Rough figures, taken from calculations and perturbed at random.

For the migration barrier (in all three dimensions) of niobium-vacancy-assisted migration of niobium-site rhenium in bcc niobium metal, approximate r2SCAN yields 2.22 eV.
The migration barrier (in all three dimensions) obtained with approximate r2SCAN for Si_i migration in bixbyite indium sesquioxide (+4 charge state) is about 2.07 eV.
Estimated migration barrier (in all three dimensions) for titanium-vacancy-assisted migration of titanium-site scandium in rutile titania (-5 charge state) (remark: The guest and the vacancy have formal charges of one sign, so they may repel, and be kept together only by the definition) (approximate r2SCAN): 1.62 eV.
Estimated migration barrier (along [0 0 1]) for Ga_i migration in β-trisilicon tetranitride (+1 charge state) (approximate HSE06): about 0.24 eV.
